Compound & Space group & Method & Estimated E_gap [eV] \\
\hline
C14H18N2O5 & #2 & ML-DFT-HSE06 & 3.62 \\